Surrogate-model predictions

With ML-r2SCAN+rVV10, we obtain for Ti2InN(10-10) on top of Cu(100) an ideal work of separation (W_sep) of 1.9 J m⁻².

With ML-r2SCAN+rVV10, we obtain for SrSb2O6(10-12) on top of SrTe(100) an ideal work of separation (W_sep) of 0.8 J m⁻².

With ML-r2SCAN+rVV10, we obtain for R-3c LaCuO3(01-12) on Amm2 BaTiO3(100) (remark: this method failed a lab check: work of separation) an ideal work of separation (W_sep) of 3.2 J m⁻².

Calculations on Pnma SrNbO3(010) on P4/nmm PaAs2(001) with ML-r2SCAN+rVV10 yield an ideal work of separation (W_sep) of 1.9 J m⁻².

Calculations on Co2FeSi(110) on top of SrTiN2(001) with ML-r2SCAN+rVV10 (remark: this method failed a lab check: work of separation) yield an ideal work of separation (W_sep) of 1.7 J m⁻².

Calculations on R-3c RhF3(10-14) on P4mm BaTiO3(110) with ML-r2SCAN+rVV10 yield an ideal work of separation (W_sep) of 2.3 J m⁻².

Calculations on a TiN(001) coating on Sc-terminated ScB2(0001) with ML-r2SCAN+rVV10 (remark: this method has passed no lab check, and failed one on pairs that react) yield a separation work of 2 J m⁻².

With ML-r2SCAN+rVV10, we obtain for P63/mmc Ti2AlN(0001) on Cmcm KCuO2(010) (remark: this method failed a lab check: work of separation) an ideal work of separation (W_sep) of 0.5 J m⁻².

Calculations on VH2(110) on top of LaNi2(110) with ML-r2SCAN+rVV10 yield an ideal work of separation (W_sep) of 2.8 J m⁻².

Calculations on Co2MnSi(110) on top of tetragonal BaTiO3(110) with ML-r2SCAN+rVV10 (remark: this method failed a lab check: work of separation) yield an ideal work of separation (W_sep) of 1.4 J m⁻².

With ML-r2SCAN+rVV10, we obtain for Li(110) on top of W2B(211) an ideal work of separation (W_sep) of 2.5 J m⁻².

Calculations on Li3As(10-10) on top of Ca2PI(0001) with ML-r2SCAN+rVV10 yield an ideal work of separation (W_sep) of 0.3 J m⁻².

With ML-r2SCAN+rVV10, we obtain for SrMg2Sb2(0001) on top of RbLaO2(10-14) an ideal work of separation (W_sep) of 0.9 J m⁻².

With ML-r2SCAN+rVV10, we obtain for GdScO3(001) on top of RuP2(001) an ideal work of separation (W_sep) of 1.8 J m⁻².

With ML-r2SCAN+rVV10, we obtain for Rb2Se3(010) on top of Bi2GeO5(100) an ideal work of separation (W_sep) of 0.6 J m⁻².

Calculations on TaO2(100) on top of Bi4Te3(10-14) with ML-r2SCAN+rVV10 (remark: this method failed a lab check: work of separation) yield an ideal work of separation (W_sep) of 0.6 J m⁻².

With ML-r2SCAN+rVV10, we obtain for CrO2(101) on top of Au(111) an ideal work of separation (W_sep) of 1.2 J m⁻².

Calculations on TiO2(100) [P4_2/mnm] on top of Rb2HgO2(110) with ML-r2SCAN+rVV10 yield an ideal work of separation (W_sep) of 0.4 J m⁻².

With ML-r2SCAN+rVV10, we obtain for a Mo(110) coating on TaN-terminated ε-TaN-structured TaN(0001) (remark: this method has passed no lab check, and failed one on pairs that react) a separation work of 3.8 J m⁻².

Calculations on ScSe(100) on top of KMgH3(110) with ML-r2SCAN+rVV10 (remark: this method failed a lab check: work of separation) yield an ideal work of separation (W_sep) of 1 J m⁻².

With ML-r2SCAN+rVV10, we obtain for Al(110) on top of BaTiF6(11-20) (remark: this method failed a lab check: work of separation) an ideal work of separation (W_sep) of 0.5 J m⁻².

Calculations on NaF(100) on top of rhombohedral Ga2O3(10-11) with ML-r2SCAN+rVV10 yield an ideal work of separation (W_sep) of 0.6 J m⁻².

Calculations on P63/mmc PdTe(10-11) on P-1 HfZrO4(110) [baddeleyite (110)] with ML-r2SCAN+rVV10 (remark: this method failed a lab check: work of separation) yield an ideal work of separation (W_sep) of 0.7 J m⁻².

With ML-r2SCAN+rVV10, we obtain for P-3m1 Ta2C(10-10) on P6/mmm ThIr5(11-21) an ideal work of separation (W_sep) of 6 J m⁻².